# A fitted model's guesses for known or invented materials

[ML-r²SCAN+U] IrNiF6 [R-3], calculated at 300 K: ω at 90% κ_ph accumulation = 142 cm-1
[ML-DFT-r2SCAN] Sc2Ni3Si [P63/mmc]: wavelength of the dip in R(λ) = 543 nm
[ML-DFT-r2SCAN] Ir2Mg2SrB [P4/mmm]: ε″ (interband, 0.5 eV) = 13.2
[ML-DFT-r2SCAN] La4Pt3Au5 [Pm]: elastic constant C44 = 28.6 GPa
[ML-DFT-r2SCAN] GaRu2Th [Pnma]: Debye temp. (from avg. phonon frequency) = 251 K
[ML-r²SCAN+rVV10] B8H15O3S [P-1]: n-type DOS effective mass = 4.9 m_e
[ML-DFT-r2SCAN] Lu3Sc2Cu17Sn3As2 [Pm]: elastic modulus (E) = 136 GPa
[ML-r²SCAN+rVV10] Fe(110) on VB(111) (CrB structure) (remark: this method failed a lab check): wetting angle = 43 deg